Rough figures, taken from calculations and perturbed at random

[approximate HSE06] monoclinic HfO2, N interstitial beside a H atom at an interstitial site (remark: H_i–N_i can rearrange into a lower defect): location of ε(+3/+2) above the valence band edge = 1.6 eV